Output of a DFT surrogate for real and hypothetical materials (not calculations).

We ran ML-r²SCAN+rVV10 and r²SCAN on GeIn2Te [I-42d, no. 122] and found that its hole polaron mass is 0.30 m_e.

When AgMg2GaTe4 [I-42m] is calculated with ML-r²SCAN+rVV10 and r²SCAN, the hole polaron mass is 0.6 m_e.

When Cu2SeTe2Zr [C2/m, no. 12] is calculated with ML-r²SCAN, the hole polaron mass is 0.33 m_e.

We ran ML-r²SCAN on CdHo2O5Zn [Pnma, no. 62] and found that its hole polaron mass is 3.3 m_e.

We ran ML-r²SCAN+rVV10 and r²SCAN on AlBi3S6 [R3m, no. 160] and found that its hole polaron mass is 1.4 m_e.

We ran ML-r²SCAN+rVV10 and r²SCAN on Al2As3Ga [Cm, no. 8] and found that its hole polaron mass is 0.5 m_e.

When ordered Mg0.5Cd0.5O [R3m, no. 160] is calculated with ML-r²SCAN, the hole polaron mass is 4 m_e.

We ran ML-r²SCAN+rVV10 and r²SCAN on AsLi9P2Se12 [Pmn21, no. 31] and found that its hole polaron mass is 2.0 m_e.

We ran ML-r²SCAN+rVV10 and r²SCAN on AlAsSeZn [R3m, no. 160] and found that its hole polaron mass is 0.6 m_e.

When GaMgPS [R3m, no. 160] is calculated with ML-r²SCAN, the hole polaron mass is 0.7 m_e.

We ran ML-r²SCAN+rVV10 and r²SCAN on MgZn2SnTe2S2 [I-4] and found that its hole polaron mass is 0.8 m_e.

When AgAl5Se8 [F-43m, no. 216] is calculated with ML-r²SCAN, the hole polaron mass is 1.2 m_e.

We ran ML-r²SCAN+rVV10 and r²SCAN on HgSe3Zn2 [Cmc21, no. 36] and found that its hole polaron mass is 0.6 m_e.

When O9Sc4Te9Y8 [P21/c, no. 14] is calculated with ML-r²SCAN+rVV10 and r²SCAN, the hole polaron mass is 0.6 m_e.

We ran ML-r²SCAN on BeCaO2 [Pna21, no. 33] and found that its hole polaron mass is 7 m_e.

We ran ML-r²SCAN on Ca3MgO4 [Pm-3m, no. 221] and found that its hole polaron mass is 4 m_e.